ML estimates for known or invented materials (not calculations)

- Mg-Ir-Pd-Au compound Mg2Ir5PdAu8 (No. 123): ML-r²SCAN longitudinal sound speed 3.87 km/s
- Ba16Ca3Mg9Zn4 (Pmc21): ML-r²SCAN bulk over shear modulus 1.81
- Cu2FeInS4 (copper iron indium sulfide) (No. 121): ML-r²SCAN vibrational free energy (600 K) -140 meV/atom
- Ba-Ca-Zr-Bi compound Ba2CaZr5Bi6 (No. 44): ML-r2SCAN+rVV10 Young's modulus 74 GPa
- Li2Cd3Ag4Sn3Se12 (No. 1): ML-r²SCAN formation energy with spin-orbit coupling -0.56 eV/atom
- Bi-Co-Ni-Ga compound BiCoNiGa (No. 216): ML-r²SCAN density 10.4 g/cm³
- PtAl4Ge5 (platinum aluminum germanide) (No. 8): ML-r²SCAN resistivity times mean free path 37.1 ×10⁻¹⁶ Ω m²
- Sr-Au-Mg-In compound Sr2Au3MgIn4 (No. 8): ML-r²SCAN interband ε2 (1.5 eV) 20.4
- ScAl2B4 (scandium aluminum boride) (No. 166): ML-r²SCAN Debye temperature 925 K
- Sr-Pt-Al compound Sr2PtAl2 (No. 12): ML-r²SCAN resistivity times mean free path 22.5 ×10⁻¹⁶ Ω m²
- Ti-Pt compound Ti3Pt (No. 63): ML-r²SCAN resistivity times mean free path along best axis 19.8 ×10⁻¹⁶ Ω m²
- RbK3Lu4Hf2O12 (No. 12): ML-r²SCAN magnetic moment 0.000 μB/atom